A fitted model's guesses:

| formula | symmetry | theory | shear modulus [GPa] |
|---|---|---|---|
| Cs$_2$KMnH$_6$ | I4/mmm, no. 139 | ML-PBEsol | 9.6 |
| Ni$_3$RuAl$_4$ | P4/mmm, no. 123 | ML-r²SCAN | 99 |
| Sr$_6$La$_2$Mo$_3$WO$_{24}$ | P2$_1$, no. 4 | ML-r²SCAN | 32.3 |
| Zr$_{11}$V$_4$GaN$_{19}$ | P3, no. 143 | ML-r²SCAN | 121 |
| Sn$_3$MoRu | Cmcm, no. 63 | ML-r²SCAN | 66 |
| KGe$_2$ZrN$_4$ | P2$_1$/m, no. 11 | ML-r²SCAN | 61 |
| Y$_8$Ge$_3$AsSe$_4$ | R$\bar{3}$m, no. 166 | ML-r²SCAN+rVV10 | 52 |
| Ca$_3$Ag$_2$Au | Cmmm, no. 65 | ML-r²SCAN | 19.1 |
| KAsTe | R-3m | ML-r²SCAN | 6.4 |
| NbIn5Al | Cmcm | ML-r²SCAN | 27.0 |
| ErI$_2$ | P2$_1$/c, no. 14 | ML-r²SCAN+rVV10 | 13.2 |
| Li15Si2Ge2 | P4332 | ML-r²SCAN | 24.1 |